ML estimates for known or invented materials (not simulated directly).

Calculations on crystalline Mo3Ta on an amorphous HfO2 substrate, with 4.5 O/nm² at the interface with ML-r²SCAN (remark: a learned potential made the glass) yield a unrelaxed work of separation of 2.98 J/m².
With ML-r²SCAN, we obtain for Co3Mo on amorphous ZrO2 with 7 O/nm² between them (remark: a learned potential made the glass) a unrelaxed work of separation of 2.64 J/m².
With ML-r²SCAN, we obtain for largely disordered La3Cr on an amorphous HfSiO4 substrate, with 2 O/nm² at the interface (remark: a learned potential made the glass) a unrelaxed work of separation of 3.08 J/m².
With ML-r²SCAN, we obtain for crystalline Os on an amorphous HfSiO4 substrate (remark: a learned potential made the glass) a unrelaxed work of separation of 0.84 J/m².
With ML-r²SCAN, we obtain for SbV on amorphous ZrO2 (remark: a learned potential made the glass) a unrelaxed work of separation of 0.58 J/m².
Calculations on crystalline Ru3Mo on an amorphous Al2O3 substrate, with 4.5 O/nm² at the interface with ML-r²SCAN (remark: a learned potential made the glass) yield a unrelaxed work of separation of 1.74 J/m².
With ML-r²SCAN, we obtain for Zr3Si on amorphous Al2O3 (remark: a learned potential made the glass) a unrelaxed work of separation of 2.83 J/m².
Calculations on largely disordered La3W on an amorphous Al2O3 substrate with ML-r²SCAN (remark: a learned potential made the glass) yield a unrelaxed work of separation of 3.61 J/m².
Calculations on crystalline V3Ru on an amorphous HfO2 substrate, with 2 O/nm² at the interface with ML-r²SCAN (remark: a learned potential made the glass) yield a unrelaxed work of separation of 3.35 J/m².
Calculations on Ir3Nb on an amorphous Al2O3 substrate, with 2 O/nm² at the interface with ML-r²SCAN (remark: a learned potential made the glass) yield a unrelaxed work of separation of 2.35 J/m².
With ML-r²SCAN, we obtain for Ni3Nb on amorphous HfO2 (remark: a learned potential made the glass) a unrelaxed work of separation of 2.35 J/m².
With ML-r²SCAN, we obtain for Pt3Sn on an amorphous HfO2 substrate, with 7 O/nm² at the interface (remark: a learned potential made the glass) a unrelaxed work of separation of 2.66 J/m².